Surrogate-model predictions

## InGaZnO4 in P2/m, Li on Zn's site next to Ta on Zn's site, an ordered alloy
ML-estimated hybrid DFT (HSE06) results
binding energy Eb for neutral pair from neutral constituents (isolated defects minus complex): 3.03 eV

## monoclinic ZrO2 in #14, complex formed by Ba incorporated on the Zr sublattice and Be incorporated on the Zr sublattice
estimated hybrid DFT (HSE06) results
binding energy Eb for (Ba_Zr-Be_Zr)²⁻ formed from Ba_Zr⁰ + Be_Zr²⁻ (isolated defects minus complex): 2.25 eV

## monoclinic HfO2 in P21/c, Se on O's site next to interstitial Ni
estimated hybrid DFT (HSE06) results
binding energy Eb for (Se_O-Ni_i)⁸⁺ formed from Se_O⁶⁺ + Ni_i²⁺ (isolated defects minus complex): -2.07 eV

## bixbyite In2O3, complex formed by Be incorporated on the In sublattice and the In self-interstitial
ML-predicted hybrid DFT (HSE06) results
binding energy Eb for neutral pair from neutral constituents (isolated defects minus complex): 4.48 eV

## diamond (C), Cl–vacancy pair
surrogate hybrid DFT (HSE06) results
binding energy Eb for EF at the VBM (isolated defects minus complex): 4.59 eV

## hexagonal BN, complex formed by a B-on-N antisite and Ga incorporated on the N sublattice
surrogate hybrid DFT (HSE06) results
binding energy Eb for (B_N-Ga_N)²⁻ formed from B_N⁻ + Ga_N⁻ (isolated defects minus complex): 0.79 eV

## AlN, complex formed by I incorporated on the N sublattice and Lu incorporated on the Al sublattice
surrogate hybrid DFT (HSE06) results
binding energy Eb for neutral pair from neutral constituents (isolated defects minus complex): 0.41 eV

## zinc-blende SiC, complex formed by As incorporated on the Si sublattice and P incorporated on the C sublattice
surrogate hybrid DFT (HSE06) results
binding energy Eb for (As_Si-P_C)⁰ formed from As_Si⁺ + P_C⁺ + 2 e⁻ (isolated defects minus complex): 0 eV

## low quartz (SiO2), complex formed by Br incorporated on the O sublattice and Mg incorporated on the Si sublattice
ML-hybrid DFT (HSE06) results
binding energy Eb for (Br_O-Mg_Si)²⁺ formed from Br_O⁺ + Mg_Si⁺ (isolated defects minus complex): 2.39 eV

## wurtzite GaN in P63mc, P on N's site next to Sn on Ga's site
ML-predicted hybrid DFT (HSE06) results
binding energy Eb for (P_N-Sn_Ga)⁺ formed from P_N⁰ + Sn_Ga⁺ (isolated defects minus complex): -0.06 eV

## β-Si3N4, complex formed by Hf incorporated on the Si sublattice and a Mn interstitial defect
ML-predicted hybrid DFT (HSE06) results
binding energy Eb for neutral pair from neutral constituents (isolated defects minus complex): 0.62 eV

## GaAs, complex formed by Li incorporated on the Ga sublattice and Zr incorporated on the Ga sublattice
ML-predicted hybrid DFT (HSE06) results
binding energy Eb for neutral pair from neutral constituents (isolated defects minus complex): 1.67 eV

## InP, complex formed by C incorporated on the In sublattice and Ti incorporated on the In sublattice
surrogate hybrid DFT (HSE06) results
binding energy Eb for (C_In-Ti_In)⁻ formed from C_In⁻ + Ti_In⁰ (isolated defects minus complex): 0.32 eV

## Ge, complex formed by Si on a lattice site and a Mn interstitial defect
ML-estimated hybrid DFT (HSE06) results
binding energy Eb for (Si_Ge-Mn_i)⁰ formed from Si_Ge⁰ + Mn_i⁰ (isolated defects minus complex): 0.13 eV

## rhombohedral perovskite LaAlO3, complex formed by Cl incorporated on the O sublattice and a Na interstitial defect
surrogate hybrid DFT (HSE06) results
binding energy Eb for (Cl_O-Na_i)²⁺ formed from Cl_O⁺ + Na_i⁺ (isolated defects minus complex): 0.04 eV

## beta-Ga2O3 in C2/m, In on Ga's site next to interstitial Mn
surrogate hybrid DFT (HSE06) results
binding energy Eb for EF at midgap (isolated defects minus complex): -0.06 eV

## ZrSiO4 in #141, complex formed by B incorporated on the Si sublattice and La incorporated on the Si sublattice
ML-estimated hybrid DFT (HSE06) results
binding energy Eb for (B_Si-La_Si)⁺ formed from B_Si⁰ + La_Si⁺ (isolated defects minus complex): 1.63 eV

## wurtzite BeO in #186, complex formed by a missing O atom and a Cl interstitial defect
ML-estimated hybrid DFT (HSE06) results
binding energy Eb for neutral pair from neutral constituents (isolated defects minus complex): 2.65 eV

## ZnO, complex formed by Ag incorporated on the Zn sublattice and C incorporated on the O sublattice
estimated hybrid DFT (HSE06) results
binding energy Eb for (Ag_Zn-C_O)⁰ formed from Ag_Zn⁰ + C_O⁰ (isolated defects minus complex): 1.11 eV

## zinc-blende SiGe, complex formed by Li incorporated on the Ge sublattice and a F interstitial defect, ordered alloy phase
ML-estimated hybrid DFT (HSE06) results
binding energy Eb for (Li_Ge-F_i)²⁻ formed from Li_Ge⁻ + F_i⁻ (isolated defects minus complex): 1.22 eV

## hafnon (HfSiO4), complex formed by Mg incorporated on the Si sublattice and a missing Si atom
ML-estimated hybrid DFT (HSE06) results
binding energy Eb for neutral pair from neutral constituents (isolated defects minus complex): 1.88 eV

## GaP, complex formed by Cu incorporated on the Ga sublattice and a H interstitial defect
ML-predicted hybrid DFT (HSE06) results
binding energy Eb for EF at the CBM (isolated defects minus complex): -0.24 eV

## HfZrO4 in Pc, Cd on Zr's site next to Sr on Hf's site, an ordered alloy
estimated hybrid DFT (HSE06) results
binding energy Eb for (Cd_Zr-Sr_Hf)⁴⁻ formed from Cd_Zr²⁻ + Sr_Hf²⁻ (isolated defects minus complex): -0.46 eV

## alpha-Al2O3 in #167, complex formed by F incorporated on the O sublattice and the O self-interstitial
estimated hybrid DFT (HSE06) results
binding energy Eb for neutral pair from neutral constituents (isolated defects minus complex): 4.56 eV